Estimated by a model fitted to DFT

According to ML-estimated hybrid DFT (HSE06), Zr on In's site next to interstitial Be in bixbyite In2O3 in Ia-3 has a binding energy (positive if they attract) (Fermi level at the conduction band's bottom) of -0.73 eV. At the ML-hybrid DFT (HSE06) level, Ba on Si's site next to Cu on Si's site in diamond cubic Si in Fd-3m shows a binding energy (positive if they attract) (Ba_Si(+1) + Cu_Si(0) → Ba_Si–Cu_Si(+1)) of 2.45 eV.